Surrogate-model predictions

Within estimated DFT-HSE06, the La$_{Al}$-Ge$_{Al}$ associate in 2H-AlN (remark: shallow levels aren't counted) is found to have a (+/2+) double donor level above the valence band of 0.14 eV.

Within ML-DFT-HSE06, the Ni$_{i}$-Nb$_{Ca}$ associate in fluorite CaF$_{2}$ (remark: shallow levels aren't counted) is found to have a (2+/3+) triple donor level above the valence band of 3.78 eV.

Within ML-DFT-HSE06, the Sr$_{Zr}$-As$_{Zr}$ associate in m-ZrO$_{2}$ (remark: shallow levels aren't counted) is found to have a (+/2+) double donor level above the valence band of 0.37 eV.

The Ga$_{i}$-As$_{Ga}$ associate in wurtzite GaN was studied in estimated DFT-HSE06 (remark: shallow levels aren't counted), where its (+/3+) transition level above the valence band equals 1.79 eV.

Within surrogate DFT-HSE06, interstitial Fe next to interstitial Li in diamond cubic Si (Fd-3m) (remark: shallow levels aren't counted) is found to have a (+/2+) double donor level above the valence band of 0.31 eV.

Within estimated DFT-HSE06, As on B's site next to interstitial Cu in cubic BAs (F-43m) (remark: shallow levels aren't counted) is found to have a (−/0) acceptor level above the valence band of 1.79 eV.

Within estimated DFT-HSE06, the Zr$_{Zn}$-Ti$_{Zn}$ associate in zinc-blende ZnTe (remark: shallow levels aren't counted) is found to have a (0/2+) transition level above the valence band of 1.31 eV.

Within ML-DFT-HSE06, N on C's site next to O on C's site in C (Fd-3m) (remark: shallow levels aren't counted) is found to have a (0/+) donor level above the valence band of 2.21 eV.

Within ML-DFT-HSE06, the Cu$_{i}$-Cl$_{i}$ associate in B4 ZnO (remark: shallow levels aren't counted) is found to have a (2+/3+) triple donor level above the valence band of 0.37 eV.

The V$_{P}$-Ga$_{In}$ associate in ZB InP was studied in ML-DFT-HSE06 (remark: shallow levels aren't counted), where its (+/3+) transition level above the valence band equals 0.25 eV.

The Hf$_{Al}$-Ba$_{La}$ associate in rhombohedral AlLaO$_{3}$ (R-3c) was studied in estimated DFT-HSE06 (remark: shallow levels aren't counted), where its (0/+) donor level above the valence band equals 0.21 eV.

The Hf$_{i}$-V$_{O}$ associate in HfO$_{2}$ (Pca2$_{1}$) was studied in estimated DFT-HSE06 (remark: shallow levels aren't counted), where its (−/0) acceptor level above the valence band equals 5.08 eV.

The S$_{O}$-Fe$_{Si}$ associate in zircon-type HfSiO$_{4}$ was studied in surrogate DFT-HSE06 (remark: shallow levels aren't counted), where its (4+/5+) transition level above the valence band equals 0.26 eV.

Within ML-predicted DFT-HSE06, the Y$_{Zn}$-C$_{Zn}$ associate in cubic ZnS (remark: shallow levels aren't counted) is found to have a (−/+) transition level above the valence band of 2.46 eV.

Within ML-predicted DFT-HSE06, Sb on Sc's site next to interstitial O in cubic Sc2O3 (Ia-3) (remark: shallow levels aren't counted) is found to have a (4−/2−) transition level above the valence band of 5.64 eV.

Ga on Zn's site next to In on Zn's site in zinc-blende ZnSe (F-43m) was studied in ML-DFT-HSE06 (remark: shallow levels aren't counted), where its (0/2+) transition level above the valence band equals 2.07 eV.